Machine-learning estimates, not calculations

columbium (Nb), niobium-vacancy-assisted migration of niobium-site aluminum by ML-predicted r²SCAN → migration barrier 0.97 eV
zinc telluride (ZnTe), Bᵢ diffusion, triply positive by surrogate r²SCAN → migration barrier 0.91 eV
rutile germanium(IV) oxide, Bᵢ diffusion, singly negative by surrogate r²SCAN → migration barrier 1.54 eV
alpha-quartz silicon(IV) oxide (space group P3₂21), hafnium–scandium complex (Hf(Si)–Sc(Si)) by ML-predicted HSE (remark: shallow levels aren't counted) → transition level above valence band (0/-1) 1.92 eV
sinoite (disilicon dinitride oxide), copper–copper complex (Cuᵢ–Cuᵢ) by ML-predicted HSE → binding energy (positive if they attract) (Cu_i(-1) + Cu_i(+1) → Cu_i–Cu_i(0)) 2.03 eV
fluorite calcium difluoride, chlorine–chlorine complex (Cl(F)–Clᵢ) by surrogate HSE (remark: shallow levels aren't counted) → transition level above valence band (+1/0) 3.01 eV
hafnium(IV) oxide (HfO₂) (space group Pca2₁), carbon–tungsten complex (C(O)–W(Hf)) by estimated HSE → binding energy (positive if they attract) (Fermi level at the host's own trapped hole's level) -1.83 eV
diamond (carbon), beryllium–chromium complex (Be(C)–Crᵢ) by estimated HSE → binding energy (positive if they attract) (Fermi level at mid-gap) 4.54 eV
β-trisilicon tetranitride (space group P6₃/m), antimony–zirconium complex (Sb(Si)–Zr(Si)) by ML-estimated HSE (remark: shallow levels aren't counted) → transition level above valence band (-2/-3) 5.24 eV
Si (space group Fd-3m), C migration by the vacancy mechanism, diamond-cubic, on Si's site, paired with a vacancy of Si, charge -2 by estimated r²SCAN → migration barrier 2.51 eV
monoclinic gallium sesquioxide, vacancy–cobalt complex (v(O)–Coᵢ) by surrogate HSE (remark: shallow levels aren't counted) → transition level above valence band (+3/+2) 2.09 eV
C-type yttrium sesquioxide, fluorine–sodium complex (F(O)–Naᵢ) by ML-HSE (remark: shallow levels aren't counted) → transition level above valence band (+2/0) 4.64 eV
indium monophosphide (InP), Oᵢ diffusion, doubly negative by ML-estimated HSE → migration barrier 1.82 eV
wurtzite ZnO (space group P63mc), Te on O's site next to Te on O's site by ML-HSE (remark: shallow levels aren't counted) → transition level above valence band (+1/0) 0.93 eV
theta-aluminum(III) oxide, arsenic–carbon complex (As(Al)–Cᵢ) by ML-estimated HSE (remark: shallow levels aren't counted) → transition level above valence band (+3/+2) 1.33 eV
HfZrO4 (space group Pc), Ga migration by the interstitial mechanism, ordered ferroelectric, charge -1 by ML-estimated HSE → migration barrier 1.05 eV
hexagonal lanthanum sesquioxide, barium–carbon complex (Ba(La)–C(La)) by surrogate HSE → binding energy (positive if they attract) (Ba_La(-1) + C_La(+1) → Ba_La–C_La(0)) 0.6 eV
gallium monophosphide (GaP), gallium-vacancy-assisted migration of gallium-site zirconium, doubly negative by estimated r²SCAN → migration barrier 2.15 eV
monoclinic ZrO2 (space group P21/c), vacancy of O next to interstitial K by surrogate HSE → binding energy (positive if they attract) (v_O(0) + K_i(+1) → v_O–K_i(+1)) 0.59 eV
zinc-blende ZnS, beryllium–titanium complex (Be(Zn)–Ti(Zn)) by ML-HSE (remark: shallow levels aren't counted) → transition level above valence band (0/-1) 3.36 eV
wurtzite GaN (space group P63mc), Cl on N's site next to interstitial Ga by estimated HSE → binding energy (positive if they attract) (Fermi level at the conduction band's bottom) 0.68 eV
BN (space group P63/mmc), Bi migration by the interstitial mechanism, hexagonal, charge +1 by surrogate r²SCAN → migration barrier 0.22 eV
zinc-blende AlAs (space group F-43m), La on Al's site next to interstitial Be by ML-HSE → binding energy (positive if they attract) (La_Al(0) + Be_i(+2) → La_Al–Be_i(+2)) 0.39 eV
platinum (Pt), platinum-vacancy-assisted migration of platinum-site germanium by ML-estimated r²SCAN → migration barrier 1.11 eV
2H-tungsten(IV) sulfide, beryllium–copper complex (Be(W)–Cuᵢ) by estimated HSE → binding energy (positive if they attract) (Be_W(-2) + Cu_i(+1) → Be_W–Cu_i(-1)) 1.66 eV
2H-tungsten(IV) selenide, silicon–fluorine complex (Si(W)–Fᵢ) by estimated HSE → binding energy (positive if they attract) (Si_W(-1) + F_i(-1) → Si_W–F_i(-2)) -0.2 eV
rutile SnO2 (space group P42/mnm), P on Sn's site next to interstitial Na by ML-predicted HSE → binding energy (positive if they attract) (between neutral defects) -0.01 eV
zircon-type ZrSiO₄, titanium–fluorine complex (Ti(Zr)–Fᵢ) by ML-HSE (remark: shallow levels aren't counted) → transition level above valence band (-2/-3) 6.32 eV
rhombohedral lanthanum aluminium oxide (space group R3̄c), lanthanum–titanium complex (La(Al)–Ti(Al)) by ML-estimated HSE → binding energy (positive if they attract) (Fermi level at the valence band's top) -0.13 eV
4H-carborundum, silicon-vacancy-assisted migration of silicon-site yttrium, singly positive by ML-predicted HSE → migration barrier 6.13 eV
bixbyite In2O3 (space group Ia-3), In on O's site next to W on In's site by ML-estimated HSE (remark: shallow levels aren't counted) → transition level above valence band (+6/+2) 0.94 eV
2H-moly disulfide, tantalum–titanium complex (Ta(Mo)–Ti(Mo)) by surrogate HSE → binding energy (positive if they attract) (Ta_Mo(-1) + Ti_Mo(0) → Ta_Mo–Ti_Mo(-1)) -0.04 eV